Q: What does ML-HSE06 hybrid DFT give for Na2Li15TiAs6P (C2)?
A: The estimated least direct gap is 1.75 eV.

Task: estimate the ML-HSE06 hybrid DFT result for SrSiAs2 (C2/c).
Answer: estimated least direct gap 1.55 eV

Task: estimate the ML-r2SCAN meta-GGA result for Ag3NbSe3S (R3m).
Answer: estimated least direct gap 2.05 eV

Q: What does ML-HSE06 hybrid DFT give for SrAgAuF6 (P-31c)?
A: The estimated least direct gap is 1.77 eV.

Task: estimate the ML-HSE06 hybrid DFT result for C10H5F3N4S (P-1).
Answer: estimated least direct gap 2.94 eV

Q: What does ML-HSE06 hybrid DFT give for Fr4RbH5 (R-3m)?
A: The estimated least direct gap is 2.85 eV.

Q: What does ML-r2SCAN meta-GGA give for Pb2O(SO4) (C2/m)?
A: The estimated least direct gap is 3.80 eV.

Q: What does ML-r2SCAN meta-GGA give for MgB2S4 (Ama2)?
A: The estimated least direct gap is 2.85 eV.

Task: estimate the ML-HSE06 hybrid DFT result for Tl3CoI2Br6 (C2/m).
Answer: estimated least direct gap 0.89 eV

Task: estimate the ML-r2SCAN+rVV10 result for ZnCu3Al4Se6 (C2/m).
Answer: estimated least direct gap 0.86 eV

Task: estimate the ML-r2SCAN meta-GGA result for Gd2(CN2)Cl2 (C2/m).
Answer: estimated least direct gap 2.84 eV

Task: estimate the ML-r2SCAN+U+rVV10 result for AgZn2RhCl8 (R-3).
Answer: estimated least direct gap 2.02 eV